Estimated by a model fitted to DFT

Cu(001)/BaF<sub>2</sub>(111) stack; ML-r²SCAN+rVV10 (remark: this method failed a lab check: a work of adhesion's change between two substrates); work of separation: 0.52 J/m²
I-42d ZnGeP2(110) on Pnma GdAlO3(100); ML-r²SCAN+rVV10; work of separation: 1.47 J/m²
ScAl<sub>3</sub>(110)/TiB<sub>2</sub>(10-12) interface; ML-r²SCAN+rVV10; work of separation: 3.35 J/m²
ScF<sub>3</sub>(110)/Cs<sub>2</sub>PtC<sub>2</sub>(10-10) interface; ML-r²SCAN+rVV10; work of separation: 0.42 J/m²
TlF<sub>3</sub>(010)/FeSe<sub>2</sub>(001) interface; ML-r²SCAN+rVV10; work of separation: 1.44 J/m²
I222 Ag2BaSnSe4(001) on F-43m BN(110); ML-r²SCAN+rVV10; work of separation: 0.46 J/m²
Ca(001)/MoN(0001) stack; ML-r²SCAN+rVV10 (remark: this method has passed no lab check, and failed one on pairs that react); work of separation: 3.02 J/m²
KDyS<sub>2</sub>(0001)/AlInN<sub>2</sub>(010) [wurtzite (10-10)] interface; ML-r²SCAN+rVV10; work of separation: 0.45 J/m²
Cmcm Y3Ge4(001) on I4/mcm TlInSe2(100); ML-r²SCAN+rVV10 (remark: this method failed a lab check: work of separation); work of separation: 0.87 J/m²
I4/mmm Ca4P2O(001) on Fm-3m SnF3(100); ML-r²SCAN+rVV10; work of separation: 1.32 J/m²
Ni<sub>2</sub>In<sub>3</sub>(10-10)/Nb<sub>3</sub>Se<sub>4</sub>(11-20) interface; ML-r²SCAN+rVV10; work of separation: 1.23 J/m²
Pm-3m FeCo(110) on P2/c ZnWO4(110); ML-r²SCAN+rVV10 (remark: this method failed a lab check: work of separation); work of separation: 1.8 J/m²